Machine-learning estimates, not calculations

Si2N2O in Cmc21, Ti on Si's site next to interstitial H
functional: ML-estimated HSE
binding energy (positive if they attract) (Fermi level at the valence band's top): 0.33 eV

zinc-blende indium monophosphide, complex formed by a Li-for-In substitution and a K interstitial defect
functional: ML-HSE
binding energy (positive if they attract) (Li_In(-1) + K_i(+1) → Li_In–K_i(0)): 0.66 eV

tetragonal tin(II) oxide, Ti diffusing interstitially, charge state +1
functional: ML-predicted r²SCAN
migration barrier: 1.12 eV

ferroelectric orthorhombic hafnium(IV) oxide, complex formed by a Lu-for-Hf substitution and a Sn-for-Hf substitution
functional: estimated HSE
remark: shallow levels aren't counted
transition level above valence band (-1/-3): 4.79 eV

antiferrodistortive strontium titanium trioxide, complex formed by a Re-for-Ti substitution and a C interstitial defect
functional: ML-predicted HSE
binding energy (positive if they attract) (Fermi level at the host's own trapped hole's level): -0.28 eV

rhombohedral lanthanum aluminium oxide, Sb diffusing interstitially, charge state +3
functional: ML-predicted r²SCAN
migration barrier: 1.84 eV

θ-aluminum(III) oxide, diffusion of Al-site Sr via Al vacancies, charge state -4
functional: ML-estimated HSE
migration barrier: 2.98 eV

B3 aluminium arsenide, complex formed by a C-for-Al substitution and a Cd-for-Al substitution
functional: ML-predicted HSE
binding energy (positive if they attract) (C_Al(+1) + Cd_Al(-1) → C_Al–Cd_Al(0)): 0.64 eV

cubic BAs in F-43m, C on As's site next to P on As's site
functional: surrogate HSE
binding energy (positive if they attract) (C_As(-1) + P_As(0) → C_As–P_As(-1)): 0.02 eV

C in Fd-3m, Ge on C's site next to interstitial Mn
functional: ML-HSE
binding energy (positive if they attract) (Ge_C(0) + Mn_i(+1) → Ge_C–Mn_i(+1)): 0.44 eV

wurtzite GaN in P63mc, C on Ga's site next to W on Ga's site
functional: ML-HSE
remark: shallow levels aren't counted
transition level above valence band (+3/+2): 1.51 eV

HfZrO$_4$ (hafnium zirconate) in #7, complex formed by an Al-for-Zr substitution and a W-for-Hf substitution, an ordered alloy
functional: surrogate HSE
binding energy (positive if they attract) (Al_Zr(-1) + W_Hf(+2) → Al_Zr–W_Hf(+1)): 0.68 eV

rutile tin(IV) oxide in #136, complex formed by a Ca-for-Sn substitution and a Si-for-Sn substitution
functional: ML-estimated HSE
binding energy (positive if they attract) (between neutral defects): 1.09 eV

2H-WS2 in P63/mmc, vacancy of W next to interstitial Co
functional: ML-estimated HSE
binding energy (positive if they attract) (v_W(-3) + Co_i(0) → v_W–Co_i(-3)): 2.1 eV

zircon-type hafnium(IV) silicate, complex formed by a N-for-O substitution and a Na-for-Hf substitution
functional: surrogate HSE
remark: shallow levels aren't counted
transition level below conduction band (+4/+2): 6.19 eV

3C-SiC in F-43m, S on C's site next to interstitial Cu
functional: surrogate HSE
binding energy (positive if they attract) (S_C(+2) + Cu_i(+1) → S_C–Cu_i(+3)): -0.9 eV

wurtzite zinc monoxide, Cr diffusing interstitially, charge state +2
functional: ML-estimated HSE
migration barrier: 0.98 eV

α-quartz germanium(IV) oxide, complex formed by a Si-for-Ge substitution and an Y-for-Ge substitution
functional: ML-predicted HSE
remark: shallow levels aren't counted
transition level above valence band (+2/+1): 0.54 eV

anatase (titanium(IV) oxide), complex formed by a Fe-for-Ti substitution and an O monovacancy
functional: surrogate HSE
binding energy (positive if they attract) (Fe_Ti(+1) + v_O(+2) + h⁺ → Fe_Ti–v_O(+4)): -0.03 eV

elemental silicon-I, complex formed by a Li interstitial defect and a Li interstitial defect
functional: ML-estimated HSE
remark: shallow levels aren't counted
transition level below conduction band (+2/0): 0.18 eV

zircon (ZrSiO$_4$), complex formed by a B-for-Si substitution and a Re-for-Zr substitution
functional: estimated HSE
binding energy (positive if they attract) (Fermi level at mid-gap): 0.51 eV

bixbyite In2O3 in Ia-3, Ga on In's site next to K on In's site
functional: ML-predicted HSE
binding energy (positive if they attract) (Ga_In(0) + K_In(+2) → Ga_In–K_In(+2)): 0.71 eV

beta-trisilicon tetranitride, complex formed by a Be-for-Si substitution and a Si monovacancy
functional: surrogate HSE
remark: shallow levels aren't counted
transition level above valence band (0/-1): 1.27 eV

β-Ga2O3 in C2/m, C on Ga's site next to a vacancy of O
functional: ML-estimated HSE
remark: shallow levels aren't counted
transition level above valence band (+3/+1): 2.87 eV

2H-WSe2 in P63/mmc, Mg on W's site next to Ta on W's site
functional: estimated HSE
binding energy (positive if they attract) (Mg_W(0) + Ta_W(-1) + h⁺ → Mg_W–Ta_W(0)): 0.53 eV

α-quartz SiO2 in P3221, C on Si's site next to Te on O's site
functional: surrogate HSE
binding energy (positive if they attract) (C_Si(0) + Te_O(0) → C_Si–Te_O(0)): 1.73 eV

InGaZnO$_4$ (indium gallium zinc oxide) in #10, complex formed by a Sb-for-Ga substitution and a Co interstitial defect, an ordered alloy
functional: ML-predicted HSE
binding energy (positive if they attract) (Fermi level at the valence band's top): -1.85 eV

cuprite (red copper oxide), complex formed by a P-for-Cu substitution and a Sb-for-Cu substitution
functional: ML-predicted HSE
binding energy (positive if they attract) (P_Cu(+1) + Sb_Cu(+1) → P_Cu–Sb_Cu(+2)): 0.41 eV

zinc-blende gallium monoarsenide in #216, complex formed by a Te-for-As substitution and an As interstitial
functional: ML-predicted HSE
remark: shallow levels aren't counted
transition level above valence band (+2/+1): 0.33 eV

ordered zinc-blende SiGe, Ag diffusing interstitially, charge state 0
functional: estimated r²SCAN
migration barrier: 0.47 eV

zinc-blende ZnSe in F-43m, Ba on Zn's site next to a vacancy of Se
functional: ML-HSE
remark: shallow levels aren't counted
transition level above valence band (0/-2): 2.4 eV

ZrO2 in P42/nmc, Zn migration by the vacancy mechanism, tetragonal, on Zr's site, paired with a vacancy of Zr, charge -6
functional: ML-predicted r²SCAN
migration barrier: 2.58 eV